Machine-learning estimates for materials that may not exist (not calculations).

[ML-r2SCAN on a learned potential's paths] Cs3Ga2IrPd3 (space group R-3m), Pd migration by the vacancy mechanism, path: the easiest: diffusion barrier = 1.28 eV
[ML-r2SCAN on a learned potential's paths] Ni2Pd (space group P-3m1), Pd migration by the interstitial mechanism, path: the easiest: diffusion barrier = 0.31 eV
[ML-r2SCAN on a learned potential's paths] Sr3In2O6 (space group I4/mmm, tetragonal), Sr diffusion via vacancies, ion charge: 2, path: the easiest: diffusion barrier = 0.89 eV
[ML-HSE06 on a learned potential's paths] FrK2Sb (space group Fm-3m, cubic), Fr diffusion via vacancies, ion charge: 3, path: the easiest: diffusion barrier = 0.35 eV
[ML-HSE06 on a learned potential's paths] ScS (space group Pnnm), S migration by the vacancy mechanism, charge: -2, path: the easiest: diffusion barrier = 2.17 eV
[ML-r2SCAN on a learned potential's paths] Ca3ScIn4 (space group P4/mmm, tetragonal), In interstitial migration, path: the easiest: diffusion barrier = 0.29 eV
[ML-r2SCAN on a learned potential's paths] Nb2RuC2 (space group P4/mnc, tetragonal), C diffusion via vacancies, path: the easiest: diffusion barrier = 2.93 eV
[ML-r2SCAN on a learned potential's paths] Sc5Ga3Pd2Pt10 (space group P63/m), Sc migration by the interstitial mechanism, path: the easiest: diffusion barrier = 1.41 eV